Y4InSi (P21/m), (100) surface | an ML model of the study of adsorption in HSE06 (starting from r²SCAN+rVV10's structures) | adsorption energy of O by HSE06: -3.5 eV
Hf2Ni2As3 (20-1) surface (C2/m, #12) | an ML model of the study of adsorption in HSE06+D4 (starting from r²SCAN's structures) | adsorption energy of CO by HSE06+D4: -1.6 eV
Cs5K4Au (I4/m), (100) surface | ML-r²SCAN | adsorption energy of H2O by r2SCAN: -0.6 eV
CaLa2ZrSe6 (11-2) surface (C2/m, #12) | an ML model of the study of adsorption in HSE06+D4 (starting from r²SCAN+rVV10's structures) | adsorption energy of O by HSE06+D4: 0.8 eV
NiRh6Ir (P4/mmm), (110) surface | ML-r²SCAN | adsorption energy of F by r2SCAN: -0.3 eV
Y2Sc2SnGeO (001) surface (P4/nmm, #129) | ML-RPBE | adsorption energy of N by RPBE: -0.2 eV
LiBi6Sb2As4Au3 (001) surface (Cmmm, #65) | ML-r²SCAN | adsorption energy of F by r2SCAN: -0.5 eV
Hf2Th4Zn2Co9 (201) surface (Cmmm, #65) | an ML model of the study of adsorption in HSE06 (starting from r²SCAN+rVV10's structures) | adsorption energy of H by HSE06: -0.9 eV
Pr3InN (310) surface (Pm-3m, #221) | an ML model of the study of adsorption in HSE06 (starting from r²SCAN's structures) | adsorption energy of O by HSE06: -2.7 eV
TiMoPb3O6 (C2/m), (010) surface | ML-RPBE | adsorption energy of H by RPBE: 0.0 eV
MoIn2Cu2 (P-3m1), (0001) surface | ML-RPBE | adsorption energy of H by RPBE: 0.0 eV
Dy3Co3Ge6Pt10 (001) surface (I4/mmm, #139) | ML-RPBE | adsorption energy of C by RPBE: 3.1 eV
Zr2Tc2FeCo (Amm2), (011) surface | ML-r²SCAN | adsorption energy of S by r2SCAN: -3.5 eV
CeEuV2O8 (001) surface (I-4m2, #119) | an ML model of the study of adsorption in HSE06+D4 (starting from r²SCAN's structures) | adsorption energy of H by HSE06+D4: -0.9 eV
NiBi2As (0001) surface (P-31m, #162) | an ML model of the study of adsorption in HSE06 (starting from r²SCAN's structures) | adsorption energy of H by HSE06: 0.5 eV
UNiZn (11-21) surface (P-62m, #189) | ML-RPBE | adsorption energy of CO by RPBE: -1.5 eV
Li5SiSb3 (C2/c), (110) surface | ML-r²SCAN | adsorption energy of O by r2SCAN: -0.8 eV
NiTiO3 (0001) surface (R-3, #148) | an ML model of the study of adsorption in HSE06 (starting from r²SCAN's structures) | adsorption energy of OH by HSE06: 1.5 eV
LaPtGa (112) surface (Pnma, #62) | ML-RPBE | adsorption energy of H by RPBE: -0.4 eV
ordered Ta0.25Nb0.75Ir (001) surface (Pmma, #51) | an ML model of the study of adsorption in HSE06+D4 (starting from r²SCAN's structures) | adsorption energy of CO by HSE06+D4: -2.5 eV
GaPa4Se3 (111) surface (Pm-3m, #221) | ML-r²SCAN | adsorption energy of H by r2SCAN: -0.7 eV
NbWSi (Cmcm), (111) surface | an ML model of the study of adsorption in HSE06 (starting from r²SCAN's structures) | adsorption energy of OH by HSE06: -1.4 eV
IrPdBi6 (10-14) surface (R-3, #148) | ML-RPBE | adsorption energy of H by RPBE: 0.1 eV
SnVSe2 (10-12) surface (P6_3/mmc, #194) | ML-BEEF-vdW, on RPBE's structures | adsorption energy of H by BEEF-vdW: 0.2 eV